Machine-learning estimates, not calculations

We ran estimated r2SCAN+rVV10 on Fm-3m ThSe(100) on F-43m ZnSe(110) (remark: this method failed a lab check: work of separation) and found that its work of separation (WoS) is 0.77 J/m^2. When HfTe5(021) grown on Ti(0001) is calculated with estimated r2SCAN+rVV10, the work of separation (WoS) is 2.83 J/m^2. When YSb(100) grown on YF3(010) is calculated with estimated r2SCAN+rVV10 (remark: this method failed a lab check: work of separation), the work of separation (WoS) is 0.59 J/m^2. When PdSb2(111) grown on RuB2(100) is calculated with estimated r2SCAN+rVV10, the work of separation (WoS) is 2.72 J/m^2. When bcc W(110) grown on ZnAs2(100) is calculated with estimated r2SCAN+rVV10 (remark: this method failed a lab check: work of separation), the work of separation (WoS) is 2.07 J/m^2. We ran estimated r2SCAN+rVV10 on Pbcn V2C(110) on P63/mmc MoSe2(0001) (remark: this method failed a lab check: work of separation) and found that its work of separation (WoS) is 1.84 J/m^2. When Pd(111) grown on Co2MnGa(111) is calculated with estimated r2SCAN+rVV10, the work of separation (WoS) is 4.48 J/m^2. We ran estimated r2SCAN+rVV10 on Pt2Ge3(100) grown on AgGaTe2(101) (remark: this method failed a lab check: work of separation) and found that its work of separation (WoS) is 1.43 J/m^2. When Ti(10-10) grown on ZrAl3(001) is calculated with estimated r2SCAN+rVV10, the work of separation (WoS) is 3.98 J/m^2. We ran estimated r2SCAN+rVV10 on La2Hf2O7(110) grown on Cu3VS4(110) and found that its work of separation (WoS) is 0.79 J/m^2. We ran estimated r2SCAN+rVV10 on Pd7Se4(100) grown on CoAl(100) and found that its work of separation (WoS) is 3.63 J/m^2. We ran estimated r2SCAN+rVV10 on a Sn(100)/Sr-ended orthorhombic perovskite-type SrZrO3(010) stack (remark: this method failed a lab check: a work of adhesion's change between two substrates) and found that its interfacial cleavage energy is 0.73 J/m^2. When P-3m1 Sb2Te(0001) on P4/mbm Hf3Ge2(100) is calculated with estimated r2SCAN+rVV10, the work of separation (WoS) is 1.89 J/m^2. When Sc2O2S(0001) grown on InN(0001)B is calculated with estimated r2SCAN+rVV10, the work of separation (WoS) is 1.7 J/m^2. When IrO2(100) grown on Ag3Sn(021) is calculated with estimated r2SCAN+rVV10, the work of separation (WoS) is 1.9 J/m^2. We ran estimated r2SCAN+rVV10 on R-3m Bi(01-12) on P63/mmc Ta3AlC2(0001) and found that its work of separation (WoS) is 2.85 J/m^2. We ran estimated r2SCAN+rVV10 on Pbcn FeAl3Si2(110) on R-3m RbYS2(10-14) (remark: this method failed a lab check: work of separation) and found that its work of separation (WoS) is 0.83 J/m^2. We ran estimated r2SCAN+rVV10 on CuMnAs(100) grown on VRh3(100) and found that its work of separation (WoS) is 3.82 J/m^2. When Ta5B6(010) grown on HgCdTe2(100) [zincblende (110)] is calculated with estimated r2SCAN+rVV10 (remark: this method failed a lab check: work of separation), the work of separation (WoS) is 1.17 J/m^2. We ran estimated r2SCAN+rVV10 on Ti6Ge5(110) grown on V(100) and found that its work of separation (WoS) is 4.33 J/m^2. We ran estimated r2SCAN+rVV10 on Po(100) grown on Mo3Ge(100) and found that its work of separation (WoS) is 2.4 J/m^2. We ran estimated r2SCAN+rVV10 on an Al(001)/Ti-ended 312 MAX-type Ti3AlC2(0001) stack (remark: this method has passed no lab check, and failed one on pairs that react) and found that its interfacial cleavage energy is 3.99 J/m^2. When PtSn(10-11) grown on MnTe(10-10) is calculated with estimated r2SCAN+rVV10 (remark: this method failed a lab check: work of separation), the work of separation (WoS) is 1.48 J/m^2. We ran estimated r2SCAN+rVV10 on Pd7Se4(100) grown on NiGe(101) and found that its work of separation (WoS) is 2.47 J/m^2. When Pm-3m TiRu(111) on F-43m ZnS(111)A is calculated with estimated r2SCAN+rVV10 (remark: this method failed a lab check: work of separation), the work of separation (WoS) is 2.52 J/m^2. We ran estimated r2SCAN+rVV10 on InI(010) grown on ZnO2H2(001) and found that its work of separation (WoS) is 0.65 J/m^2. When CaCN2(01-12) grown on Bi2O3(010) is calculated with estimated r2SCAN+rVV10, the work of separation (WoS) is 0.48 J/m^2. We ran estimated r2SCAN+rVV10 on WS2(0001) grown on AlInN2(010) [wurtzite (10-10)] and found that its work of separation (WoS) is 0.64 J/m^2. When As(0001) grown on cubic C(111) is calculated with estimated r2SCAN+rVV10 (remark: this method failed a lab check: work of separation), the work of separation (WoS) is 2.45 J/m^2. When LaOS(110) grown on OsAl2(101) is calculated with estimated r2SCAN+rVV10, the work of separation (WoS) is 2.14 J/m^2. When P-6m2 WN(10-12) on Cmcm NiB(010) is calculated with estimated r2SCAN+rVV10, the work of separation (WoS) is 4.27 J/m^2. We ran estimated r2SCAN+rVV10 on Ni3Si(110) grown on Ir2P(111) and found that its work of separation (WoS) is 4.75 J/m^2.